# Values estimated by a neural network

1. Rb2Li2SnO4 in C2/m, no. 12, rubidium vacancy: ML-r2SCAN with HSE06 band edges (remark: further charges may be stable) transition level above valence band (0/-1) 1.13 eV
2. Cd2GeP4 in Pnma, no. 62, phosphorus-site silicon: ML-r2SCAN with HSE06 band edges (remark: further charges may be stable) transition level above valence band (0/-1) 0.09 eV
3. Al4SbN3 in P-43m, Pd on Al's site: ML-DD-RSH-CAM (remark: further charges may be stable) transition level above valence band (0/-1) 0.86 eV
4. BeMo3Se4 in P-1, no. 2, molybdenum vacancy: ML-HSE06 hybrid DFT (remark: further charges may be stable) transition level above valence band (0/-1) 0.74 eV
5. CsSe3S3 in P1, no. 1, sulfur-site fluorine: ML-HSE06 hybrid DFT (remark: further charges may be stable) transition level above valence band (0/-1) 0.86 eV
6. Rb2VO3 in Cmce, Si on V's site: ML-HSE06 hybrid DFT (remark: further charges may be stable) transition level above valence band (0/-1) 1.45 eV
7. CaIn2P2 in P6_3/mmc, no. 194, phosphorus vacancy: ML-r2SCAN with HSE06 band edges (remark: further charges may be stable) transition level above valence band (0/-1) 0.39 eV
8. C18H32CdN6O8 in C2, no. 5, oxygen-site chlorine: ML-r2SCAN+rVV10 with HSE06 band edges (remark: further charges may be stable) transition level above valence band (0/-1) 4.55 eV